Machine-learning estimates, not calculations

With ML-estimated HSE06, we obtain for Hf on Ca's site next to interstitial Na in cubic CaF2 a neutral complex dissociation energy of 1.12 eV. Calculations on one Na atom in an interstitial position directly beside an extra Na atom between lattice sites in β-Si3N4 with surrogate HSE06 yield a binding energy (positive if they attract) (Na_i(-1) + Na_i(-1) → Na_i–Na_i(-2)) of 0.25 eV. Calculations on a defect pair of substitutional yttrium on the zinc site and vanadium in an interstitial position in wurtzite zinc monoxide (P63mc) with ML-estimated hybrid DFT (HSE06) yield a pairing energy for Y(Zn)⁺ + vanadium(i)³⁺ → (Y(Zn)–vanadium(i))⁴⁺ (> 0 is attractive) of -1.43 eV. With ML-estimated HSE06, we obtain for sodium on the gallium site paired with tungsten substituting for gallium in InGaZnO4 (P2/m) (an ordered alloy) an association energy for Na_Ga(-2) + W_Ga(+2) → Na_Ga–W_Ga(0) of 1.63 eV. Calculations on Mo occupying one La site immediately neighbouring one Si atom in place of a host O atom in rhombohedral LaAlO3 with surrogate HSE06 yield a binding energy associated with Mo_La(0) + Si_O(-1) → Mo_La–Si_O(-1) of 1.8 eV. Calculations on a single Be atom replacing Ga adjacent to interstitial Cr in wurtzite GaN with ML-predicted HSE06 yield a binding energy (positive if they attract) (Be_Ga(-1) + Cr_i(+1) → Be_Ga–Cr_i(0)) of 1.42 eV. With surrogate HSE06, we obtain for Al on Si's site next to Sb on Si's site in hafnon (HfSiO4) a binding energy (positive if they attract) (Al_Si(-1) + Sb_Si(-1) → Al_Si–Sb_Si(-2)) of -0.2 eV. Calculations on one O atom in an interstitial position and Si substituting for In on neighbouring sites in zinc-blende InP (F-43m) with ML-HSE06 yield a binding energy (positive if they attract) (between neutral defects) of 0.45 eV. With ML-predicted HSE06, we obtain for Fe occupying one Ga site with La at a site normally held by Ga as its nearest neighbour in β-Ga2O3 (C2/m) a binding energy (positive if they attract) (between neutral defects) of 0.1 eV. With ML-HSE, we obtain for Bi on Si's site next to interstitial vanadium (V, which isn't a vacancy) in diamond cubic Si (Fd-3m) an E_bind (energy cost of separating the pair) for Bi_Si^{+} + vanadium_i^{+} -> (Bi_Si-vanadium_i)^{2+} of -0.15 eV. Calculations on the P_Al-Li_i pair in alpha-Al2O3 (R-3c) with ML-HSE06 yield a complex binding energy for total charge -1 of 1.76 eV. With ML-HSE06, we obtain for the Si-on-Ge substitution and W occupying one Ge site on neighbouring sites in argutite (GeO2) a stabilization energy of the pair in Si_Ge(0) + W_Ge(+1) → Si_Ge–W_Ge(+1) of 0.09 eV.